Learned estimates of DFT results:

When HfMn (space group Pm-3m) is calculated with ML-r2SCAN, the intraband plasma energy at the r2SCAN level is 5.18 eV. When Na₃Th₃In₂AgBr₁₈ (space group P3̄1c, No. 163) is calculated with ML-r²SCAN+rVV10, the m_e* is 12.3 m_e. When a neutral selenium vacancy (V_Se) in Mg₂HgZnSe₄ (space group I4̄2m, No. 121) (selenium chemical potential at its upper limit) is calculated with ML-HSE06, the formation energy is 2.61 eV. When SrNbSe(PSe₄) (space group C2/c, No. 15) is calculated with ML-r²SCAN+U and HSE06, the static relative permittivity is 14.3.